film of P2$_{1}$/m TaSe$_{3}$(10$\bar{1}$) on R$\bar{3}$m BaGeF$_{6}$(11$\bar{2}$0) by ML-r2SCAN+rVV10 (remark: this method failed a lab check) → work of separation 0.2 J/m²